Machine-learning estimates (not first-principles results).

non-crystalline W0.81Hf0.11Si0.08O2.81 by ML-DFT (r2SCAN) (remark: a learned potential made the glass) → static dielectric constant 10.2
GaHg2AgS4 (I-42m), Li_Hg defect, in the growth that favours it most by ML-r²SCAN with HSE06 band edges (remark: further charges may be stable) → formation energy with Fermi level in mid gap 0.30 eV
P2H28C15O6 (P21) by ML-hybrid DFT (HSE06) → predicted band gap 6.06 eV
cubic NaBr(100)/zircon-type YVO4(100) heterointerface by ML-r²SCAN+rVV10 with HSE06 band edges → valence offset (film less substrate) 1.30 eV